Values estimated by a neural network for materials that may not exist (not calculations):

ML-r2SCAN+rVV10 predicts that a Sn(100) coating on B-terminated ZrB2(0001) (remark: this method failed a lab check) has a work of separation (WoS) of 2.4 J m⁻².

ML-r2SCAN+rVV10 predicts that a CuAu(101) coating on VSi-terminated V3Si(001) (remark: this method failed a lab check) has a work of separation (WoS) of 3.4 J m⁻².

ML-r2SCAN+rVV10 predicts that a La(111) coating on TaN-terminated Ta2N(11−21) (remark: this method failed a lab check) has a work of separation (WoS) of 2.8 J m⁻².

ML-r2SCAN+rVV10 gives a CuAu(101) coating on Ti2N(101) (remark: this method failed a lab check) a work of separation (WoS) of 2.9 J m⁻².

ML-r2SCAN+rVV10 gives a Cd(0001) coating on WSi-terminated W5Si3(110) (remark: this method failed a lab check) a work of separation (WoS) of 2.3 J m⁻².

ML-r2SCAN+rVV10 predicts that a Pd(001) coating on VB(111) (remark: this method failed a lab check) has a work of separation (WoS) of 4.6 J m⁻².

ML-r2SCAN+rVV10 predicts that Tl(0001) on Ti-ended Ti2SnC(0001) (211 MAX structure) (remark: this method failed a lab check) has a work of separation (WoS) of 2.5 J m⁻².

ML-r2SCAN+rVV10 gives a Pt(111) coating on MgB-terminated MgB2(10−14) (remark: this method failed a lab check) a work of separation (WoS) of 3.9 J m⁻².

ML-r2SCAN+rVV10 gives a Pb(001) coating on LaPO4(001) (remark: this method failed a lab check) a work of separation (WoS) of 0.4 J m⁻².

ML-r2SCAN+rVV10 predicts that a CoAl(110) coating on TeO2(101) (remark: this method failed a lab check) has a work of separation (WoS) of 1.5 J m⁻².

ML-r2SCAN+rVV10 gives a Ba(110) coating on rutile-structured TiO2(100) (remark: this method failed a lab check) a work of separation (WoS) of 1.6 J m⁻².

ML-r2SCAN+rVV10 gives AgMg(110) on Pd2Si(11−21) (Fe2P structure) (remark: this method failed a lab check) a work of separation (WoS) of 2.4 J m⁻².

ML-r2SCAN+rVV10 predicts that a Sb(0001) coating on VN(001) (remark: this method failed a lab check) has a work of separation (WoS) of 0.6 J m⁻².

ML-r2SCAN+rVV10 predicts that Cu3Au(111) on TiSi(110) (FeB structure) (remark: this method failed a lab check) has a work of separation (WoS) of 2.7 J m⁻².

ML-r2SCAN+rVV10 predicts that an Al(001) coating on MoSi2(001) (remark: this method failed a lab check) has a work of separation (WoS) of 2.5 J m⁻².

ML-r2SCAN+rVV10 gives a Rh(001) coating on Ga-terminated Ti2GaC(0001) (remark: this method failed a lab check) a work of separation (WoS) of 5.0 J m⁻².